# Approximate values from a learned model for materials that may not exist

We ran ML-HSE06 on elpasolite GdKCs2Cl6 and found that its high-frequency dielectric constant is 2.5.
We ran ML-r2SCAN+rVV10 on NH4H2SbO3 (Fmm2) and found that its electron effective mass m* is 0.9 m₀.
When Cu(001) on Ta-ended Ta2AlC(0001) (211 MAX structure) is calculated with ML-r2SCAN+rVV10 (remark: this method failed a lab check), the interfacial work of separation is 4.5 J m⁻².
When Mn2Al3Si2Ru3W(1 0 2) (#25) is calculated with ML-r2SCAN, the γ_surf is 2.2 J m⁻².
When cubic SrN2O6(100)/tetragonal Ba4Sb2O(001) is calculated with ML-r2SCAN+rVV10 (remark: this method failed a lab check), the interfacial work of separation is 0.5 J m⁻².
When At replacing Se (At_Se) in Bi3TbSe6 (#11) is calculated with ML-r2SCAN with HSE06 band edges (remark: further charges may be stable; 4f levels left out), the ε(+/0) − Ev is 1.3 eV.
When W42Ta14Ga8B36 amorphous alloy (at.%) is calculated with ML-r2SCAN (remark: a learned potential made the glass), the density (d) is 14.8 g/cc.
When AlBe2LiSe4 (#82) (at 300 K) is calculated with ML-r2SCAN+rVV10, the lattice thermal conductivity κl in the absence of isotopic disorder is 28 W m⁻¹ K⁻¹.
When BeSiAs2(1 1 0) (#122) (from the bulk band edges) is calculated with ML-r2SCAN, the VBM depth below vacuum is 5.3 eV.
When the (10-10) surface of Ru2ZrRh (P63/mmc) is calculated with ML-PBEsol, the WF is 4.3 eV.
We ran ML-r2SCAN on K3SbCr2Se6 (#12) and found that its E_f is -1.0 eV atom⁻¹.
We ran ML-HSE06 on AuTlBr6 (#2) and found that its estimated Eg is 1.9 eV.
When CdAg2SiSeS3 (#7) is calculated with ML-r2SCAN+rVV10, the E_f is -0.5 eV atom⁻¹.
We ran ML-r2SCAN on PuInCaO6 (#163) and found that its E_f is -2.5 eV atom⁻¹.
When AgCu5Ga4AlY4 (#72) is calculated with ML-r2SCAN, the estimated Eg is 0.0 eV.
When a neutral C vacancy in Ti3C4 (P4/mnc) (C-rich) is calculated with ML-r2SCAN, the E_form is -0.1 eV.
When CrO2 (P42/mnm) is calculated with ML-r2SCAN, the average linear thermal expansion coefficient at 300 K is 6 ppm/K.
When Pt5Ni7(0 0 1) (#47) is calculated with ML-r2SCAN, the WF is 5.0 eV.
When GdKCs2F6 (#87) is calculated with ML-r2SCAN, the hole mass is 15 m₀.
When Ga5ZnSc2(1 0 1) (#123) is calculated with ML-r2SCAN, the WF is 4.1 eV.
We ran ML-r2SCAN on SiO2/HfO2 (amorphous, oxide dipole layer with Gd/Ti = 75/25) (remark: a learned potential made the glass; this method failed a lab check; the HfO2 is largely crystalline) and found that its Vth change is -0.32 V.
When amorphous Ga84Ti16 oxynitride with 52% N is calculated with ML-r2SCAN+rVV10 (remark: a learned potential made the glass), the energy of formation is -1.4 eV atom⁻¹.
We ran ML-r2SCAN+U on ScMnMgO4(1 2 1) (#74) and found that its VBM depth below vacuum is 5.0 eV.
We ran ML-r2SCAN+U on NbMnZn2O6 (#1) (at 300 K) and found that its lattice thermal conductivity κl in the absence of isotopic disorder is 4 W m⁻¹ K⁻¹.
We ran ML-r2SCAN on CaSi2 on AlSb(110) and found that its interfacial energy is 0.0 J m⁻².
We ran ML-HSE06 on RaAu2S2 (I41/amd) and found that its high-frequency dielectric constant is 5.6.
We ran ML-r2SCAN on Hf3CaH8(2 1 0) (#221) and found that its WF is 3.1 eV.
We ran ML-r2SCAN on Rh5Pt11Co3Fe (#160) and found that its plasma frequency is 4.9 eV.
We ran ML-r2SCAN+rVV10 with HSE06 band edges on bcc V(110) on cubic ZnS(110) (remark: this method failed a lab check) and found that its n-type Schottky barrier height is 0.7 eV.
We ran ML-r2SCAN+rVV10 on Zn3Se2S(0 1 0) (#9) and found that its VBM depth below vacuum is 6.1 eV.
We ran ML-r2SCAN on NbIr3 on N-terminated diamond(001) and found that its interfacial energy is 4.1 J m⁻².
When Mn4MoTi3 (#123) is calculated with ML-PBEsol, the resistivity ρ at 300 K is 19 μΩ-cm.